# A fitted model's guesses for materials that may not exist

[ML-r²SCAN+rVV10 with HSE06 band edges] Mo(110) on C(110) (diamond structure): electron barrier = 4.14 eV
[ML-r²SCAN+rVV10 with HSE06 band edges] Cu (001) bonded to Sr-ended SrSnO3 (010): electron barrier = 0.47 eV
[ML-r²SCAN+rVV10 with HSE06 band edges] Pd (111) bonded to ZnTiO3 (10−14): electron barrier = 1.91 eV
[ML-r²SCAN+rVV10 with HSE06 band edges] Re (0001) bonded to NaF (110): electron barrier = 3.28 eV
[ML-r²SCAN+rVV10 with HSE06 band edges] V (110) bonded to Hf-ended SrHfO3 (010): electron barrier = 1.66 eV
[ML-r²SCAN+rVV10 with HSE06 band edges] Cu3Au(111) on ZrO2-ended BaZrO3(001) (cubic perovskite structure): electron barrier = 1.85 eV
[ML-r²SCAN+rVV10 with HSE06 band edges] Sn (100) bonded to Sr-ended SrZrO3 (101): electron barrier = 1.56 eV
[ML-r²SCAN+rVV10 with HSE06 band edges] Pt3Sn (111) bonded to SnO2-ended BaSnO3 (001): electron barrier = 0.58 eV
[ML-r²SCAN+rVV10 with HSE06 band edges] Ti (0001) bonded to TiO2-ended SrTiO3 (001): electron barrier = -0.01 eV
[ML-r²SCAN+rVV10 with HSE06 band edges] Al3Sc(111) on BeO(11−20) (wurtzite structure): electron barrier = 4.63 eV
[ML-r²SCAN+rVV10 with HSE06 band edges] Na (110) bonded to corundum-type Al2O3 (0001): electron barrier = 3.02 eV
[ML-r²SCAN+rVV10 with HSE06 band edges] La (111) bonded to anatase-type TiO2 (101): electron barrier = 0.06 eV
[ML-r²SCAN+rVV10 with HSE06 band edges] Au(001) on MgF2(101) (rutile structure): electron barrier = 3.82 eV
[ML-r²SCAN+rVV10 with HSE06 band edges] K (110) bonded to ZnTiO3 (10−14): electron barrier = 0.57 eV
[ML-r²SCAN+rVV10 with HSE06 band edges] CuAu (101) bonded to CaSnO3 (001): electron barrier = 1.07 eV
[ML-r²SCAN+rVV10 with HSE06 band edges] Ir (001) bonded to TeO2 (100): electron barrier = 2.35 eV
[ML-r²SCAN+rVV10 with HSE06 band edges] Pd(111) on ThO2(110) (fluorite structure): electron barrier = 3.83 eV
[ML-r²SCAN+rVV10 with HSE06 band edges] Zn (0001) bonded to La-ended La2SiO5 (010): electron barrier = 2.29 eV
[ML-r²SCAN+rVV10 with HSE06 band edges] Ru (0001) bonded to BeO (11−20): electron barrier = 5.32 eV
[ML-r²SCAN+rVV10 with HSE06 band edges] Cd (0001) bonded to AlN (10−10): electron barrier = 2.79 eV
[ML-r²SCAN+rVV10 with HSE06 band edges] Cu (111) bonded to LiYF4 (112): electron barrier = 4.26 eV
[ML-r²SCAN+rVV10 with HSE06 band edges] Sn (100) bonded to α-silicon nitride-type Si3N4 (0001): electron barrier = 4.04 eV
[ML-r²SCAN+rVV10 with HSE06 band edges] Cr(110) on MgSiN2(010) (β-NaFeO2 structure): electron barrier = 2.54 eV
[ML-r²SCAN+rVV10 with HSE06 band edges] Cu3Au (111) bonded to Y2SiO5 (−111): electron barrier = 3.21 eV